Estimates, from a fitted model

Columns: ML-estimated band gap [electron-volts]; ML-estimated static relative permittivity; ML-estimated formation enthalpy [eV/atom]
Rb4SrSn3O9 (No. 146): 3.6 11 -2.05
Ba2SnAs2: 0.51 20 -1.03
ZrZn3SiO7: 4.9 13 -2.65
SbSnS4B: 2.0 21 -0.44
V0.4Ta0.6O2: 1.0 30 -2.92
Y4Ge0.9W0.1Te4: 0.46 17 -1.46
CdAg2(AsO3)2: 2.8 10 -1.12
Rb2Y2Sb2S9: 2.1 14 -1.25
potassium bismuthate: 2.4 11 -1.30
LiIn0.62Ga0.38Te2 (No. 122): 1.8 9 -0.70
In0.2Ga0.8As0.17P0.83: 2.1 12 -0.47
Na2PdSe10: 1.5 13 -0.37
AlIN2O2 (Pnma): 3.6 4.6 -1.01
Ru0.34P0.66: 0.9 27 -0.60
BaAl2GeS6: 3.5 11 -1.37
SbGe: 0.63 21 -0.02
Na5OsO5.3Si0.7 (No. 12): 1.1 9 -1.86
LaBe0.75Cd2.25P3: 0.8 22 -0.64
Gd0.97Co0.03H3O3: 5.3 14 -2.06
BaPb3I8: 2.6 17 -0.92
H10AuB6Cl: 4.1 5.2 -0.11
BiCeS3: 0.9 37 -1.40
Rb2Er2Fe6Ni3O16: 1.7 14 -2.05
LuSb3B4O12: 3.8 10 -2.35
Zr0.68Si0.32N1.15: 2.2 22 -1.57
GaAs0.73Bi0.27 (No. 216): 0.44 16 -0.28
Pr2FeIrO6: 1.2 19 -2.56
Al1.43Ga0.57O3: 7.2 11 -3.13
Rb2LiWF6 (No. 225): 3.8 6.0 -2.86
SrTeMo2O9: 3.1 18 -2.09
Zn0.51Mg0.49Lu2O4: 5.1 13 -3.45
RbCu2Cl3: 4.1 6.1 -1.23